Crystal & Symmetry & Theory & Transverse wave speed c$_T$ [km/s] \\
\hline
monoclinic La$_2$Y$_3$Pt$_2$ & #12 & ML-r2SCAN meta-GGA & 1.7 \\
Ti6MoRh5 & Cmmm & ML-r2SCAN meta-GGA & 2.7 \\
monoclinic Sr$_6$SeTe$_5$ & #12 & ML-r²SCAN+rVV10 & 2.3 \\
HgSnS & P3m1 & ML-r²SCAN+rVV10 & 0.96 \\
rhombohedral CaAl$_2$HfO$_6$ & #146 & ML-r2SCAN meta-GGA & 4.2 \\
orthorhombic MgAu$_3$Al$_2$ & #63 & ML-r2SCAN meta-GGA & 1.8 \\
monoclinic Sr$_2$SiSe$_3$S & #11 & ML-r²SCAN+rVV10 & 2.2 \\
triclinic Pb$_2$InF$_5$ & #2 & ML-r²SCAN+rVV10 & 1.3 \\